ML-GW (G0W0@r2SCAN) predicts that Dy2AlInB2O9 [C2] (remark: 4f levels left out) has an estimated band gap of 6.35 eV.

ML-r2SCAN+rVV10 with HSE06 band edges gives a Se-on-O antisite defect in As<sub>2</sub>Se<sub>2</sub>O [C2/m] (optimal growth conditions for forming the defect) (remark: further charges may be stable) a formation energy with Fermi level in mid gap of 0.73 eV.

ML-r2SCAN predicts that Eu<sub>2</sub>Cu<sub>6</sub>P<sub>5</sub> [I4/mmm] has a plasma frequency of 2.80 eV.

ML-r2SCAN+rVV10 predicts that NaCe<sub>7</sub>InCu<sub>7</sub>S<sub>16</sub>(001) [P-1] has a surface energy of 0.61 J/m2.

ML-HSE06 predicts that LaTaS<sub>4</sub> [C2/c] has an electronic permittivity of 6.47.

ML-r2SCAN+rVV10 predicts that Os(0001) on LaB6(111) (calcium hexaboride structure) (remark: this method failed a lab check) has a work of separation of 3.05 J/m².

ML-r2SCAN+rVV10 with HSE06 band edges gives YbSi<sub>2</sub>(10-11)/hexagonal GaAs(11-20) (remark: this method failed a lab check) an electron barrier of 0.73 eV.

ML-r2SCAN predicts that Mg in Ru at 800 K has a free energy of segregation to grain boundaries of -0.56 eV.

ML-r2SCAN+rVV10 with HSE06 band edges predicts that V<sub>2</sub>AlC(0001)/LuNbO<sub>4</sub>(110) (remark: this method failed a lab check) has an electron barrier of 0.81 eV.

ML-r2SCAN+D3 gives glassy germanium-silicon-selenium-sulfur (36 at.% Ge, 22 at.% Si, 38 at.% Se and 4 at.% S) (remark: a learned potential made the glass) a formation energy of -0.11 eV/atom.

ML-r2SCAN and r2SCAN+rVV10 predicts that K<sub>3</sub>GaP<sub>2</sub> [Ibam] has an electronic permittivity of 5.60.

ML-r2SCAN gives a dilute Ti impurity in tellurium (Te) [I4<sub>1</sub>/amd] a heat of solution from its element of -1.55 eV.

ML-r2SCAN+rVV10 gives BaMgSnSe3 [I-42d] a formation energy of -1.38 eV/atom.

ML-r2SCAN with HSE06's shift predicts that glassy gallium-magnesium-tellurium (40 at.% Ga, 27 at.% Mg and 33 at.% Te) (remark: a learned potential made the glass; this method failed a lab check) has an estimated Tauc gap of 1.20 eV.

ML-r2SCAN+rVV10 with HSE06 band edges gives an AlF<sub>3</sub>(11-20)/Si(100) stack, fit 4 a valence offset (film less substrate) of -7.25 eV.

ML-r2SCAN predicts that BGaAl [P4/nmm] has a plasma frequency of 7.83 eV.

ML-r2SCAN+rVV10 gives the (301) surface of AsMgS2 [Cmcm] a surface energy of 0.37 J/m2.

ML-r2SCAN predicts that glassy Ta<sub>21.6</sub>Al<sub>9.7</sub>O<sub>68.7</sub> (remark: a learned potential made the glass) has a static dielectric constant of 14.0.

ML-r2SCAN+rVV10 with HSE06 band edges predicts that As on P's site in Sr5P8 [C2/m] (in the growth that favours it most) (remark: further charges may be stable) has a formation energy with Fermi level in mid gap of -0.04 eV.

ML-r2SCAN gives Sr<sub>3</sub>La<sub>2</sub>ZrF<sub>16</sub> [Pca2<sub>1</sub>] a mean lattice thermal conductivity with one isotope of each element at 300 K by the Boltzmann equation in r2SCAN of 1.22 W/(m K).

ML-r2SCAN predicts that ScHf<sub>2</sub>N [P-1] has a shear modulus of 76 GPa.

ML-r2SCAN+U gives a (101)-oriented surface of stannic oxide (SnO<sub>2</sub>) [P4<sub>2</sub>/mnm] an ionization potential of 7.60 eV.

ML-r2SCAN gives KYO<sub>2</sub> [P6<sub>3</sub>/mmc] a mean lattice thermal conductivity with one isotope of each element at 300 K by the Boltzmann equation in r2SCAN of 9.4 W/(m K).

ML-r2SCAN+rVV10 predicts that Si<sub>20</sub>H<sub>19</sub>F [P-4n2] has an electron effective mass of 1.01 m_e.